ordered YAs0.2Sb0.8 in I4/m, #87
functional: ML-r2SCAN meta-GGA
compression modulus: 66 GPa

GaZr2Te in P-62m, #189
functional: ML-r2SCAN meta-GGA
compression modulus: 100 GPa

LaN6 in P63/mmc, #194
functional: ML-r2SCAN meta-GGA
compression modulus: 49.8 GPa

Zn3TaMn2 in P4/mmm, #123
functional: ML-r2SCAN meta-GGA
compression modulus: 118 GPa